ML-r²SCAN+rVV10 predicts that triclinic As3PS2O2F8 (P-1, #2) has a hole DOS mass m_dh of 6.7 m₀.